| Compound | Method | Remark | E-modulus [GPa] |
|---|---|---|---|
| amorphous (ZrO$_{2}$)$_{0.611}$(La$_{2}$O$_{3}$)$_{0.278}$(Al$_{2}$O$_{3}$)$_{0.111}$ | ML-r2SCAN+rVV10 | a learned potential made the glass | 107 |
| amorphous MgO–CaO (74 mol% MgO, 26 mol% CaO) | ML-r2SCAN+rVV10 | a learned potential made the glass | 104 |
| amorphous Ge31Sb14Si20Se35 | ML-r2SCAN+rVV10 | a learned potential made the glass | 38.3 |
| amorphous Ba$_{0.49}$Al$_{0.46}$Si$_{0.05}$O$_{0.74}$N$_{0.36}$ | ML-r2SCAN+rVV10 | a learned potential made the glass | 67 |
| amorphous Si$_{0.6}$Ca$_{0.22}$Lu$_{0.18}$O$_{0.73}$N$_{0.64}$ | ML-r2SCAN+rVV10 | a learned potential made the glass | 121 |
| amorphous SiO$_{2}$–P$_{2}$O$_{5}$–Al$_{2}$O$_{3}$ (91.3 mol% SiO$_{2}$, 7.1 mol% P$_{2}$O$_{5}$, 1.6 mol% Al$_{2}$O$_{3}$) | ML-r2SCAN+rVV10 | a learned potential made the glass | 65 |
| amorphous Si78Zr22 oxynitride with 50% N | ML-r2SCAN+rVV10 | a learned potential made the glass | 147 |
| amorphous (SiO$_{2}$)$_{0.667}$(Al$_{2}$O$_{3}$)$_{0.19}$(GeO$_{2}$)$_{0.143}$ | ML-r2SCAN+rVV10 | a learned potential made the glass | 74 |
| amorphous Hf67Se19Si14 | ML-r2SCAN+rVV10 | a learned potential made the glass | 117 |
| amorphous Ge25Ga8Se18Te49 | ML-r2SCAN+rVV10 | a learned potential made the glass | 22.2 |
| amorphous Ge$_{15}$As$_{23}$Te$_{62}$ (at.%) | ML-r2SCAN+rVV10 | a learned potential made the glass | 19.8 |
| amorphous La$_{56}$Te$_{44}$ (at.%) | ML-r2SCAN+rVV10 | a learned potential made the glass | 42.4 |
| amorphous (ZnO)$_{0.731}$(Ga$_{2}$O$_{3}$)$_{0.114}$(SiO$_{2}$)$_{0.126}$(In$_{2}$O$_{3}$)$_{0.029}$ | ML-r2SCAN+rVV10 | a learned potential made the glass | 92 |
| amorphous Hf83Ti8La6Nb3 oxide | ML-r2SCAN+rVV10 | a learned potential made the glass | 140 |
| amorphous (Bi$_{2}$O$_{3}$)$_{0.291}$(BaO)$_{0.432}$(HfO$_{2}$)$_{0.216}$(Li$_{2}$O)$_{0.061}$ | ML-r2SCAN+rVV10 | a learned potential made the glass | 42.5 |
| amorphous Ga$_{40}$Ge$_{32}$S$_{28}$ (at.%) | ML-r2SCAN+rVV10 | a learned potential made the glass | 78 |